Rough figures, taken from calculations and perturbed at random

- HfZrO<sub>4</sub> (Pc), Al<sub>Hf</sub>–W<sub>Hf</sub>, long-range-ordered alloy: approximate HSE06 binding energy (energy released on pairing) for (Al<sub>Hf</sub>–W<sub>Hf</sub>)[+1] formed from Al<sub>Hf</sub>[-1] + W<sub>Hf</sub>[+2] 0.59 eV
- β-Ga2O3 (C2/m), Si on Ga's site next to interstitial H: approximate HSE06 binding energy (energy released on pairing) for (Si<sub>Ga</sub>–H<sub>i</sub>)[0] formed from Si<sub>Ga</sub>[+1] + H<sub>i</sub>[+1] + 2 e⁻ -0.34 eV
- AlN, diffusion of interstitial tungsten, +2 charge state, unpaired electrons: 2: approximate r2SCAN E<sub>m</sub> in the (0 0 1) plane 1.5 eV
- ferroelectric orthorhombic HfO<sub>2</sub>, V<sub>O</sub>–V<sub>O</sub>: approximate HSE06 binding energy (energy released on pairing) for (V<sub>O</sub>–V<sub>O</sub>)[+2] formed from V<sub>O</sub>[+1] + V<sub>O</sub>[+1] 0.2 eV